In0.1875Ga0.8125As–Al0.625Ga0.375P heterointerface, (110) orientation, at the in-plane lattice constant of GaP by ML-HSE06 + SOC (remark: this method failed a lab check) → hole barrier from the first layer into the second 1.24 eV
In0.125Ga0.875N/Mg0.125Zn0.875O on Al0.1875Ga0.8125N(0001) by ML-HSE06 + SOC (remark: this method failed a lab check) → hole barrier from the first layer into the second 0.15 eV
GaAs–Al0.75Ga0.25P heterointerface, (001) orientation, at the in-plane lattice constant of GaAs by ML-HSE06 + SOC (remark: this method failed a lab check) → hole barrier from the first layer into the second 0.76 eV
In0.1875Al0.1875Ga0.625P–AlAs0.8125P0.1875 heterointerface, (001) orientation, at the in-plane lattice constant of GaAs by ML-HSE06 + SOC (remark: this method failed a lab check) → hole barrier from the first layer into the second 0.16 eV
ZnSe0.8125Te0.1875/GaAs0.375Sb0.625 on InP(001) by ML-HSE06 + SOC (remark: this method failed a lab check) → hole barrier from the first layer into the second -1.08 eV
In0.875Al0.125As–GaAs0.5Sb0.5 heterointerface, (001) orientation, at the in-plane lattice constant of GaSb by ML-HSE06 + SOC (remark: this method failed a lab check) → hole barrier from the first layer into the second -0.48 eV
CdS0.1875Se0.8125–AlAs0.1875Sb0.8125 heterointerface, (001) orientation, at the in-plane lattice constant of InAs by ML-HSE06 + SOC (remark: this method failed a lab check) → hole barrier from the first layer into the second -1.14 eV
GaAs–In0.0625Al0.1875Ga0.75As0.625P0.375 heterointerface, (001) orientation, at the in-plane lattice constant of GaP by ML-HSE06 + SOC (remark: this method failed a lab check) → hole barrier from the first layer into the second 0.31 eV
MgS0.375Se0.3125Te0.3125–MgSe0.9375Te0.0625 heterointerface, (001) orientation, at the in-plane lattice constant of InP by ML-HSE06 + SOC (remark: this method failed a lab check) → hole barrier from the first layer into the second 0.46 eV
In0.3125Ga0.6875As0.5Sb0.5/GaAs0.5Sb0.5 on InP(110) by ML-HSE06 + SOC (remark: this method failed a lab check) → hole barrier from the first layer into the second 0.14 eV
Mg0.3125Zn0.6875O–In0.375Ga0.625N heterointerface, (10−10) orientation, at the in-plane lattice constant of GaN by ML-HSE06 + SOC (remark: this method failed a lab check) → hole barrier from the first layer into the second -0.55 eV
In0.75Al0.25As/In0.5Al0.5As0.625Sb0.375 on InP(001) by ML-HSE06 + SOC (remark: this method failed a lab check) → hole barrier from the first layer into the second -0.33 eV
MgTe–Zn0.1875Mg0.8125Te heterointerface, (110) orientation, at the in-plane lattice constant of InSb by ML-HSE06 + SOC (remark: this method failed a lab check) → hole barrier from the first layer into the second -0.20 eV
Al0.125Ga0.875As0.875Sb0.125–Cd0.625Mg0.375S0.5Se0.5 heterointerface, (001) orientation, at the in-plane lattice constant of Al0.6875Ga0.3125As by ML-HSE06 + SOC (remark: this method failed a lab check) → hole barrier from the first layer into the second 1.47 eV
GaAs0.5P0.5–MgS heterointerface, (110) orientation, at the in-plane lattice constant of Si0.03125Sn0.96875 by ML-HSE06 + SOC (remark: this method failed a lab check) → hole barrier from the first layer into the second 2.19 eV
In0.75Ga0.25P–AlP0.125Sb0.875 heterointerface, (110) orientation, at the in-plane lattice constant of InP by ML-HSE06 + SOC (remark: this method failed a lab check) → hole barrier from the first layer into the second -0.74 eV
In0.25Ga0.75As0.4375P0.5625/Zn0.1875Mg0.8125S on Al0.9375Ga0.0625As(110) by ML-HSE06 + SOC (remark: this method failed a lab check) → hole barrier from the first layer into the second 2.15 eV
Si0.375Ge0.625–InP heterointerface, (001) orientation, at the in-plane lattice constant of GaAs by ML-HSE06 + SOC (remark: this method failed a lab check) → hole barrier from the first layer into the second 0.54 eV
GaAs0.8125P0.1875–Al0.0625Ga0.9375As heterointerface, (001) orientation, at the in-plane lattice constant of GaAs by ML-HSE06 + SOC (remark: this method failed a lab check) → hole barrier from the first layer into the second -0.02 eV
Al0.9375Ga0.0625As0.4375Sb0.5625/In0.1875Al0.75Ga0.0625P on InP(001) by ML-HSE06 + SOC (remark: this method failed a lab check) → hole barrier from the first layer into the second 0.64 eV
CdS/In0.25Al0.75As0.75Sb0.25 on InP(001) by ML-HSE06 + SOC (remark: this method failed a lab check) → hole barrier from the first layer into the second -1.41 eV
Cd0.1875Mg0.8125S/Si0.21875Ge0.65625Sn0.125 on ZnSe(110) by ML-HSE06 + SOC (remark: this method failed a lab check) → hole barrier from the first layer into the second -2.49 eV
In0.25Al0.75P–In0.1875Ga0.8125As0.1875P0.8125 heterointerface, (001) orientation, at the in-plane lattice constant of GaAs by ML-HSE06 + SOC (remark: this method failed a lab check) → hole barrier from the first layer into the second -0.52 eV
GaAs–In0.5Ga0.5As heterointerface, (001) orientation, at the in-plane lattice constant of GaAs by ML-HSE06 + SOC (remark: this method failed a lab check) → hole barrier from the first layer into the second -0.18 eV